| Compound | Space group | Functional | 66 component of the elastic stiffness tensor in Voigt notation [GPa] |
|---|---|---|---|
| monoclinic Sr2Y3Rh6 | C2/m, #12 | ML-r²SCAN+rVV10 | 31.6 |
| Ta5MnRu4 | P4/mmm | ML-r²SCAN | 90.5 |
| tetragonal Ru5AlSi4 | P4/mmm, #123 | ML-r²SCAN | 89.2 |
| Ta9MnCu3Ru2Rh8 | P1 | ML-r²SCAN | 104.9 |
| tetragonal Zr2Zn2Cd14SiNi2Ge | P4mm, #99 | ML-r²SCAN | 36.1 |
| tetragonal Ta5In4Fe | P4/mmm, #123 | ML-r²SCAN | 56.3 |
| Ba4Ca3Nb4SnAu2 | I4/m | ML-r²SCAN | 17.2 |
| C26H32Cd2N6O12 | P-1 | ML-r²SCAN+rVV10 | 8.9 |
| tetragonal CeAs2 | P4/nmm, #129 | ML-r²SCAN | 71.8 |
| NiIrZn2 | P4/mmm | ML-r²SCAN | 100.3 |
| LiZn | I41/amd | ML-r²SCAN | 39.9 |
| orthorhombic IGeO3 | Pmma, #51 | ML-r²SCAN+rVV10 | 32.1 |
| tetragonal NdNi5Sb | P4/mmm, #123 | ML-r²SCAN | 45.3 |
| monoclinic Cr4Ti2O9 | Cc, #9 | ML-r²SCAN+U and HSE06 | 96.9 |
| monoclinic SbSe5 | P21/m, #11 | ML-r²SCAN+rVV10 | 11.0 |
| monoclinic Sc5Te8 | C2/m, #12 | ML-r²SCAN | 20.0 |
| orthorhombic LaNi5Sb3 | Cmcm, #63 | ML-r²SCAN | 43.5 |
| tetragonal Ti4Bi2N | I4/mmm, #139 | ML-r²SCAN | 60.2 |
| ScZn6Cu3Pd3 | Pmc21 | ML-r²SCAN | 44.1 |
| tetragonal SiCo2Rh | P4/mmm, #123 | ML-r²SCAN | 121.3 |
| ScMnCo6Si3 | Pnma | ML-r²SCAN | 114.1 |
| tetragonal NiRu2Si2B | P4/mmm, #123 | ML-r²SCAN | 99.1 |
| triclinic C10H13NO5Rh | P-1, #2 | ML-r²SCAN+rVV10 | 9.1 |
| tetragonal Mg8ZrFe3Co4 | P4mm, #99 | ML-r²SCAN | 46.0 |
| orthorhombic Ca2RhCuAl | Imm2, #44 | ML-r²SCAN | 29.7 |
| orthorhombic Ba2LaBS5 | Cmc21, #36 | ML-r²SCAN+rVV10 and r²SCAN | 24.1 |
| LaSm2Fe3Sb6 | P2 | ML-r²SCAN | 40.6 |
| ScYAl6 | P4/mmm | ML-r²SCAN | 69.6 |
| orthorhombic ScMgGaAl | Pmmm, #47 | ML-r²SCAN | 73.0 |
| monoclinic Fe3RbP4 | Pm, #6 | ML-r²SCAN | 64.6 |
| tetragonal RaF | P4/nmm, #129 | ML-r²SCAN+rVV10 | 16.9 |
| monoclinic C6H4ZnP4S2 | P21/m, #11 | ML-r²SCAN+rVV10 | 16.1 |